| Crystal | Space group | System | Method | Remark | Result |
|---|---|---|---|---|---|
| BaYCuCoO5 | P4mm | - | ML-r2SCAN+U and HSE06 | - | static k value 17 |
| P63/mmc CuS(0001) on P3121 Te(10-10) | - | - | ML-r2SCAN+rVV10 | this method failed a lab check | work of separation W_sep 0.7 J m⁻² |
| LiAl6Fe | R-3m | - | ML-r2SCAN+rVV10 | - | shear modulus G 55 GPa |
| SrO(110) (rock salt structure) covered by Ni(001) | - | - | ML-r2SCAN+rVV10 | this method failed a lab check | work of separation W_sep 1.7 J m⁻² |
| C13H18BrNO2 | P21 | neutral O vacancy, O-rich | ML-DFT-HSE06 | - | defect formation energy 2.6 eV |
| amorphous K-Ge-O-N (cation ratio K:Ge = 57:43, N/(N+O) = 0.28) | - | - | ML-r2SCAN+rVV10 | a learned potential made the glass | elastic modulus (E) 37 GPa |
| CaSi2Se5 | Cmce | - | ML-DFT-HSE06 | - | high-frequency relative permittivity 5.3 |
| BaSi4O9 | P-6c2 | Al on Si's site, in the growth that favours it most | ML-r2SCAN with HSE06 band edges | further charges may be stable | ΔH_f (E_F = E_VBM + E_g/2) -0.2 eV |
| Sm2SeCl4 | P2_13 | - | ML-DFT-HSE06 | - | high-frequency relative permittivity 4.5 |
| CdZnTe2 | P3m1 | Co on Zn's site, in the growth that favours it most | ML-r2SCAN+rVV10 with HSE06 band edges | further charges may be stable | ΔH_f (E_F = E_VBM + E_g/2) 0.4 eV |
| NaLa9ErTi2O26 | P-1 | - | ML-DFT-r2SCAN | - | shear modulus G 44 GPa |
| PdCu4Al5 | P4/mmm | - | ML-DFT-r2SCAN | - | bulk modulus K 141 GPa |
| TiSi2(001) (Fddd)/V2O5(001) interface | - | - | ML-r2SCAN+rVV10 with HSE06 band edges | this method failed a lab check | n-type barrier height 0.3 eV |
| Ru3Nb on amorphous HfO2 | - | - | ML-DFT-r2SCAN | a learned potential made the glass | unrelaxed work of adhesion 2.4 J m⁻² |
| TlRhF6 | R-3 | Rh self-interstitial | ML-DD-RSH-CAM | further charges may be stable | E(0/+) - E_VBM 3.9 eV |
| NbCu4 | I4/m | - | ML-DFT-r2SCAN | - | bulk modulus K 171 GPa |
| amorphous Te59Ba27Ti9Ta5 oxide | - | - | ML-DFT-r2SCAN | a learned potential made the glass | ε_s 17 |
| MgWO4(010)/As2Te3(201) interface | - | - | ML-r2SCAN+rVV10 with HSE06 band edges | - | ΔE_v (MgWO4 relative to As2Te3) -2.8 eV |
| CsRbGa2Br8 | I4/mmm | - | ML-r2SCAN+rVV10 | - | conduction-band effective mass 0.5 mₑ |
| InP0.5625As0.4375/ZnTe0.5625Se0.4375 heterostructure, coherently strained to (110)-oriented GaSb | - | - | ML-HSE06+SOC | this method failed a lab check | ΔE_v (InAs0.4375P0.5625 relative to ZnSe0.4375Te0.5625) 0.1 eV |
| Ge(100)/monoclinic BiVO4(11-1) interface | - | - | ML-r2SCAN+rVV10 with HSE06 band edges | - | ΔE_v (Ge relative to BiVO4) 2.7 eV |
| RbAgSe4 | P2_12_12_1 | Bi dopant on a Se site, in the growth that favours it most | ML-r2SCAN+rVV10 with HSE06 band edges | further charges may be stable | ΔH_f (E_F = E_VBM + E_g/2) 1.3 eV |
| Ti(10-11) contact to PtSe2 monolayer | - | - | ML-r2SCAN+rVV10 | - | rigid work of separation 5.0 J m⁻² |
| PtSiSb2 | Pmn2_1 | (110) slab | ML-RPBE | - | E_ads of OH (RPBE) -0.5 eV |